# Learned estimates of DFT results for known or invented materials (not first-principles results)

Q: What does ML-HSE06 give for a (10-14) slab of rhombohedral Sr3BeO4 (space group #167) (from the bulk band edges)?
A: The valence band maximum below the vacuum level is 4.02 eV.

Q: What does ML-r2SCAN+rVV10 give for the (001) surface of CuCd2GaTe4 (space group I-42m) (from the bulk band edges)?
A: The valence band maximum below the vacuum level is 4.69 eV.

Task: estimate the ML-r2SCAN result for the (10-10) surface of Er2O2S (space group P-3m1) (from the bulk band edges) (remark: 4f levels left out).
Answer: valence band maximum below the vacuum level 6.39 eV

Task: estimate the ML-HSE06 result for a (120) slab of monoclinic C7H4BrNO3 (space group #14) (from the bulk band edges).
Answer: valence band maximum below the vacuum level 6.64 eV

Task: estimate the ML-r2SCAN+rVV10 result for a (100) slab of triclinic MnC6H2O4N2·2H2O (space group #2) (from the bulk band edges).
Answer: valence band maximum below the vacuum level 5.03 eV

Task: estimate the ML-r2SCAN result for the (010) surface of Sr2NbN3 (space group C2/c) (from the bulk band edges).
Answer: valence band maximum below the vacuum level 2.52 eV

Q: What does ML-HSE06 give for a (310) slab of orthorhombic Cd2ZnO2Se (space group #36) (from the bulk band edges)?
A: The valence band maximum below the vacuum level is 6.41 eV.

Q: What does ML-r2SCAN give for the (01-1) surface of MgAuF5 (space group P-1) (from the bulk band edges)?
A: The valence band maximum below the vacuum level is 9.42 eV.